{"compound": "TlCoHfSe3", "space_group": "P21/m", "method": "ML-r2SCAN+rVV10", "cohesion energy calculated with SO coupling [eV per atom]": 4.36}
{"compound": "Nb4V2Si3C3", "space_group": "C2/c", "method": "ML-r²SCAN", "cohesion energy calculated with SO coupling [eV per atom]": 6.59}